These calculated values have been blurred a little, so none is exact.

[approximate DFT-HSE06] The ΔE_v (GaP relative to Si) for the GaP-on-Si(001) heterojunction is about -0.90 eV.
This section concerns the Zn(In)–Sn(In) complex in zinc-blende indium phosphide (No. 216), whose pairing energy (neutral defects, positive means attraction) in approximate DFT-HSE06 is 1.97 eV.
Modelling the Liᵢ–C(O) complex in beta-gallium oxide with approximate DFT-HSE06, one finds that the pairing energy (neutral defects, positive means attraction) is 1.00 eV.
Approximate DFT-HSE06 puts the pairing energy (neutral defects, positive means attraction) for the Mg(B)–Be(B) complex in hexagonal boron nitride (remark: Be_B–Mg_B(0) has rearranged away from the named sites) at about 1.89 eV.
In the case of F_i at the Si₀.₅Ge₀.₅/Si(110) heterointerface (1.19×10¹⁴ cm⁻²) (remark: the alloy is an ordered stand-in), the E_rel of an interstitial in bulk Si vs. the main interface site from approximate DFT-HSE06 is about 0.0 eV.
For He migration by the interstitial mechanism in Al2O3 (C2/m, θ-phase, charge 0), the E_m along [0 1 0] at the approximate DFT-r2SCAN level of theory is 0.7 eV.
For reference, the approximate DFT-HSE06 pairing energy (E_F = E_v + E_g/2, positive means attraction) for the V(As)–Te(As) complex in CuAu-I ordered In₀.₅Ga₀.₅As (ordered arrangement of the alloy atoms) is about 0.0 eV.
The predicted pairing energy (neutral defects, positive means attraction) for the P(Te)–In(Cd) complex in zinc-blende cadmium telluride (No. 216), using approximate DFT-HSE06, is 2.36 eV.
